# Output of a DFT surrogate for known or invented materials

ML-r2SCAN meta-GGA run on AlIn4GaCu10Sn4 in P-1 finished: modulus of hydrostatic compression = 86 GPa
ML-r2SCAN meta-GGA run on Na4O4Te3 in Amm2 finished: modulus of hydrostatic compression = 31 GPa
ML-r2SCAN meta-GGA run on ScNb2Ge2 in P4/mbm finished: modulus of hydrostatic compression = 153 GPa
ML-r2SCAN+rVV10 run on K3Na2SnP3 in Cmce finished: modulus of hydrostatic compression = 27 GPa
ML-r2SCAN meta-GGA run on Cu6In in R-3 finished: modulus of hydrostatic compression = 135 GPa
ML-r2SCAN meta-GGA run on YIr2O6 in P-31m finished: modulus of hydrostatic compression = 163 GPa
ML-r2SCAN meta-GGA run on Cs2SbF5 in Pnma finished: modulus of hydrostatic compression = 19 GPa
ML-r2SCAN meta-GGA run on Pt3Pd2Al4 in C2/m finished: modulus of hydrostatic compression = 188 GPa
ML-r2SCAN meta-GGA run on LiCr4Se5 in I-4 finished: modulus of hydrostatic compression = 43 GPa
ML-r2SCAN meta-GGA run on Ag6CaF8 in R-3 finished: modulus of hydrostatic compression = 64 GPa
ML-r2SCAN meta-GGA run on Pt2AgZn6 in C2/m finished: modulus of hydrostatic compression = 137 GPa
ML-r2SCAN meta-GGA run on Be2ZnGeBAsO9 in C2/c finished: modulus of hydrostatic compression = 174 GPa